1. ZnIr₄Ge₂ in P4₂/mnm: ML-r²SCAN reflectance (550 nm) 53.5 %
2. CaY₃Ga₂ in P4/mmm: ML-r²SCAN plasmonic quality −ε1/ε2 at 633 nm 0.23
3. CsK2BAs2 in C2/c: ML-r2SCAN+rVV10 predicted least direct gap 2.00 eV
4. Sc4GaTeSe2 in P2/m: ML-r²SCAN states at Fermi level 0.417 per eV per atom
5. K₆ScAtS₂O₁₂ in C2/m: ML-r²SCAN electron mass (along c) 1.65 m_e
6. Hf₂MnFeCo₂Al₂ in Cm: ML-r²SCAN log moment slope with log volume 1.65
7. Sr₄CaZn₃O₉ in P1, T/K = 300: ML-r²SCAN median speed (heat carriers) 2.94 km/s
8. Sr₅CaS₆ in C2/m, T/K = 300: ML-r2SCAN+rVV10 median lifetime (heat carriers) 22.0 ps